Estimates, from a fitted model

Each compound, then its ML-estimated enthalpy of formation from the elements [eV/atom]
HgN2 (I4_122): 0.28
Sm0.8Eu0.2CoO2.982 (Pnma): -2.6
Rb2ReBr6 (Fm-3m): -1.2
Cs2HfO3: -2.8
ReN3: 0.24
CoLi2NO5: -1.3
Br2HNd (P6_3/mmc): -1.8
K3O4P: -2.5
Cr3Sn (Pm-3n): 0.03
Pd4O: -0.18
MgW4: 0.13
F7TeY: -3.1
Ge4Hf5: -0.79
Zn0.95Au0.05Ag: -0.08
O6SSb2: -1.5
HoI5Zn: -1.2